Estimates for ideal, clean interfaces

formula	theory	remark	result
I4/mmm Gd2BiO2(001) on R-3m MoB2(10-14)	surrogate r2SCAN+rVV10	-	separation work 2.62 J/m2
P4/nmm LaCuOSe(100) deposited on F-43m LiAlSi(100)	surrogate r2SCAN+rVV10	-	separation work 1.4 J/m2
I4/mmm Mn2Au(103) deposited on P-6m2 MoP(10-10)	surrogate r2SCAN+rVV10	-	separation work 2.85 J/m2
P6/mmm MgB2(10-10) deposited on P63/mmc VP(10-10)	surrogate r2SCAN+rVV10	-	separation work 2.85 J/m2
NbSi2(0001) covered by Cu(111)	surrogate r2SCAN+rVV10	this method has passed no lab check, and failed one on pairs that react	ideal work of separation (W_sep) 3.32 J/m2
RuSi(110) covered by CoAl(110)	surrogate r2SCAN+rVV10	this method has passed no lab check, and failed one on pairs that react	ideal work of separation (W_sep) 4.22 J/m2
P42/mnm TaO2(100) deposited on Pnma YCuS2(001)	surrogate r2SCAN+rVV10	this method failed a lab check: work of separation	separation work 0.46 J/m2
Pm-3m YZn(110) deposited on Im-3m Ta(110)	surrogate r2SCAN+rVV10	-	separation work 3.24 J/m2